Estimates, from a fitted model

Columns: ML-estimated enthalpy of formation [eV/atom]; ML-estimated atomic volume Ω [Å³/atom]; ML-estimated melting temperature [K]; ML-estimated bulk modulus B [GPa]; ML-estimated Debye temperature [K]
vanadium ruthenium sulfide (V2.06Ru0.15S2.85) = -1.1 15.99 1566 91 405
silver iodide (AgI2) = -0.21 34.2 597 17.3 111
barium molybdenum oxide (Ba3Mo2O9) = -2.8 15.16 1520 66 276
HfI5 = -0.9 41.2 750 10.3 102
rubidium gallium iodide (Rb3GaI6) = -1.3 44.8 665 10.7 103
Na6Si2Se3O13 = -2.0 13.06 1018 48.2 415
gallium copper oxide (Ga2CuO4) = -1.9 10.30 1599 181 517
potassium zirconium aluminum fluoride (K8ZrAl2F18) = -3.5 16.12 1078 33.9 345
terbium selenide (Tb2Se3) (Pnma, orthorhombic) = -2.1 24.5 1943 75 242
Cs2NaScBr6 = -2.1 34.3 985 17.3 158
K2Sb = -0.54 39.4 973 15.8 174
sodium hafnium oxide (Na4HfO4) = -2.4 14.61 1419 62 396
Sm2Sn2PdN2O13 = -1.7 13.48 1260 80 328
Ge2PSe2F3 = -1.3 22.1 551 13.3 175
iron silicide (FeSi4) = -0.20 13.75 1333 144 674
SiAu3 = -0.03 16.42 946 135 160
intermetallic V2Cd = 0.08 15.78 1516 131 354
intermetallic RhCo3 = -0.02 11.92 1661 199 426
intermetallic NdBe = -0.06 21.5 1295 52 278
LiReS4 = -0.63 20.3 926 26.6 228
LuTe5 (F-43m) = -0.59 32.9 976 28.6 137
potassium zinc molybdenum oxide (K2ZnMo3O11) = -2.1 16.33 986 30.4 274
copper potassium selenide (Cu3KSe2) = -0.54 20.1 1099 39.9 208
MgH2Br2O = -1.5 17.50 599 20.9 241
AlReSi = -0.49 13.45 2223 209 550
Na3MoN3 = -0.47 15.25 1033 49.5 389
CuO4Se (Cmcm) = -0.8 12.21 886 55 347
BaB2 (P6/mmm) = -0.17 18.12 1876 70 385
intermetallic TiV2 = -0.04 15.28 1729 138 293
Ta4Sn = -0.11 18.36 2332 191 228
Sn4Sb2Te7 = -0.26 31.9 829 33.2 168
lead magnesium oxide (Pb0.96Mg0.04O1.968) (P42/mnm, tetragonal) = -1.0 13.79 1390 150 314